| Crystal | Symmetry | System | Functional | Remark | Result |
|---|---|---|---|---|---|
| (103) Ga₃AlP₄ surface | I4̄2m, no. 121 | - | ML-r2SCAN | - | surface energy per unit area 1.08 J m-2 |
| Al₂HgGeAs₄ | I4̄2m, no. 121 | - | ML-HSE06 | - | estimated energy band gap 1.31 eV |
| (101) Pd₃Ge surface | I4/mcm, no. 140 | - | an ML model of the study of adsorption in HSE06 (starting from r2SCAN's structures) | - | HSE06 adsorption energy of H -0.58 eV |
| (100) Ca₃GeSi₂O₉ surface | P1̄, no. 2 | - | ML-r2SCAN | - | IP 6.61 eV |
| TiReSi | P-62m | - | ML-r2SCAN | - | shear modulus 140 GPa |
| amorphous niobium lanthanum titanium hafnium oxide (Nb₀.₅₃La₀.₂₉Ti₀.₀₉Hf₀.₀₉O₂.₁₂) | - | - | ML-r2SCAN with HSE06's shift | a learned potential made the glass; this method failed a lab check | estimated Tauc-plot optical bandgap 4.41 eV |
| GaAsSb (Sb content 37.5%)/Zn₀.₄₃₇₅Cd₀.₁₂₅Mg₀.₄₃₇₅Se heterojunction grown on ZnTe(001) | - | - | ML-HSE06+SOC | this method failed a lab check | valence band offset (first layer relative to the second layer) 1.53 eV |
| Ba₂CuAs₂O₈ | C2/m, no. 12 | - | ML-r2SCAN | - | estimated energy band gap 1.91 eV |
| copper(II) arsenate (Cu₃(AsO₄)₂) | R3̄m, no. 166 | Mo incorporated on the As sublattice | ML-r2SCAN with HSE06 band edges | further charges may be stable | transition level ε(0/-) measured from the VBM 3.16 eV |
| nickel ditelluride contact to 1L bismuth oxychloride | - | - | ML-r2SCAN+rVV10 with HSE06 band edges | this method failed a lab check | Ec − EF at the interface -0.01 eV |
| Sr₆Ba₃Ge₇Sb₁₄ | I4̄2d, no. 122 | - | ML-r2SCAN+rVV10 | - | electron band mass 0.49 m_e |
| amorphous Hf0.8Sm0.2O1.9 on 4H-SiC | - | - | ML-r2SCAN with hybrid band edges | a learned potential made the glass; this method failed a lab check; 4f levels left out | conduction band offset (insulator relative to the semiconductor) 0.71 eV |
| CrInBaF₆ | P3m1, no. 156 | - | ML-r2SCAN+U | - | estimated energy band gap 3.00 eV |
| KTa₀.₇₅Sb₀.₂₅O₃/La₀.₅Y₀.₅Al₀.₂₅Sc₀.₇₅O₃ heterojunction grown on KNbO₃(001) | - | - | an ML model of a dielectric-dependent hybrid+SOC | this method failed a lab check | conduction band offset (second layer relative to the first layer) 2.61 eV |
| Sm₂BaO₄ | Pnma, no. 62 | - | ML-r2SCAN+rVV10 | - | bulk modulus 117 GPa |
| Ni3CrTe4 | P-43m | - | ML-r2SCAN | - | formation enthalpy -0.16 eV/atom |
| Mn₁₅O₁₆ | Cmmm, no. 65 | - | ML-r2SCAN+U and HSE06 | - | εs 16.0 |
| W(110) on CaSnO3(001) (orthorhombic perovskite structure) | - | - | ML-r2SCAN+rVV10 with HSE06 band edges | - | Ec − EF at the interface 0.24 eV |
| amorphous silicon scandium magnesium oxide (Si₀.₅₃Sc₀.₂₉Mg₀.₁₈O₁.₆₇₅) | - | - | ML-r2SCAN | a learned potential made the glass | formation energy -3.13 eV/atom |
| GaAsP (P content 62.5%)/aluminum arsenide heterojunction grown on GaAs(001) | - | - | ML-HSE06+SOC | this method failed a lab check | valence band offset (first layer relative to the second layer) 0.42 eV |
| face-centered tetragonal indium | - | dilute Ga impurity | ML-r2SCAN | - | solution energy E_sol (elemental solute reference) 0.41 eV |
| Al in the Au matrix (T = 400 K) | - | - | ML-r2SCAN | - | GB segregation free energy -0.28 eV |
| titanium nitride (100) contact to 1L gallium selenide | - | - | ML-r2SCAN+rVV10 with HSE06 band edges | this method failed a lab check | Ec − EF at the interface 0.26 eV |
| BeCd₃Se₄ | I4̄2m, no. 121 | - | ML-r2SCAN | - | hole effective mass mh* 0.75 m_e |
| gadolinium oxide (Gd₂O₃) | C2, no. 5 | (301̄) facet | ML-r2SCAN+rVV10 | - | surface energy per unit area 1.24 J m-2 |
| TiPd9Au2 | P4/mmm | - | ML-r2SCAN | - | shear modulus 52 GPa |
| barium tungstate (BaWO₄) | I4₁/a, no. 88 | Baᵢ migration, ion charge: 2, path: the easiest | ML-HSE06 on a learned potential's paths | - | Em 0.19 eV |
| (011̄5) CaK₂P₂O₆ surface | R3̄m, no. 166 | - | ML-r2SCAN | - | IP 4.93 eV |
| Ge₄As₂Te₇(0001)/tantalum pentoxide (111) heterojunction | - | - | ML-r2SCAN+rVV10 with HSE06 band edges | - | valence band offset (film relative to the substrate) 3.26 eV |
| monolayer ZrNCl on Cd(10-10) | - | - | ML-r2SCAN+rVV10 with HSE06 band edges | this method failed a lab check | Ec − EF at the interface 0.16 eV |
| CdPtLa | Cmcm, no. 63 | - | ML-r2SCAN | - | bare plasma frequency ωpl 4.22 eV |
| rubidium dihydrogen phosphate (RbH₂PO₄) | P2₁, no. 4 | - | ML-r2SCAN | - | hole effective mass mh* 15.9 m_e |